Estimates, from a fitted model

For each compound: ML-estimated refractive index; ML-estimated melting temperature [K]; ML-estimated room-temperature thermal conductivity [W/(cm K)]; ML-estimated dielectric constant
Rb2Mg2(SeO4)3: 1.60, 1034, 0.0177, 6.6
SrHg(BO3)2: 1.79, 1245, 0.0225, 9.1
Mn4Ge4B2MoH2S18: 2.44, 1065, 0.0165, 9.9
Ca2.85Sr0.15Fe2Ge3O12: 1.95, 1694, 0.057, 12.5
CaCl2O6: 1.54, 600, 0.0221, 5.4
Ca0.91Mg0.04Mn0.03Fe0.04Ho1.24La0.75O4: 1.99, 2193, 0.0178, 23.2
CaNi(CO3)2: 1.74, 1444, 0.0492, 7.5
Nd3Al2Fe3O12: 2.13, 1858, 0.0444, 18.0
Rb2HI3: 1.75, 566, 0.0063, 5.7
cubic K2Co2S3O12 [P2_13]: 1.60, 1037, 0.0253, 6.3
Y2Ti2CuS2O14: 1.83, 1427, 0.0230, 11.2
SrSi3CO9: 1.58, 1424, 0.0188, 6.3
rhombohedral Fe2(WO4)3 [R-3]: 1.96, 1425, 0.0367, 10.2
(NH4)2PtBr6: 1.98, 459, 0.0121, 5.4
cubic Rb2Fe2Se3O12 [P2_13]: 1.80, 1000, 0.0219, 9.2
LaSrScO4: 2.04, 2306, 0.0240, 23.9
CsHTeO4: 1.67, 838, 0.0130, 7.7
InAs0.75P0.25: 3.43, 1182, 0.124, 14.6
Pb0.8Cd0.2F2: 1.76, 1029, 0.0080, 25.3
tetragonal Ba3V0.97P0.03O4.8 [I4/mcm]: 1.98, 1930, 0.0139, 19.9
Na0.95Li0.05OH: 1.46, 658, 0.0381, 7.6
CoP6NO13: 1.61, 952, 0.0283, 5.6
SrZrSi3O9: 1.66, 1899, 0.0252, 8.0
Ca2ZnSO6: 1.69, 1484, 0.0203, 10.8